Estimates for ideal, clean interfaces

{"compound": "hexagonal ZnO(10-10) covered by cubic DyH2(110)", "method": "ML-predicted r²SCAN+rVV10", "remark": "this method failed a lab check: work of separation", "work of separation (WoS) [J m-2]": 2.02}
{"compound": "rhombohedral Ba3P2O8(01-15) covered by orthorhombic CrB4(100)", "method": "ML-predicted r²SCAN+rVV10", "remark": "this method failed a lab check: work of separation", "work of separation (WoS) [J m-2]": 1.86}
{"compound": "tetragonal Y2BiO2(103) covered by cubic Ta(100)", "method": "ML-predicted r²SCAN+rVV10", "work of separation (WoS) [J m-2]": 2.38}
{"compound": "Pm-3n Mo3Ge(100) on P63/mmc Os(10-11)", "method": "ML-predicted r²SCAN+rVV10", "work of separation (WoS) [J m-2]": 5.38}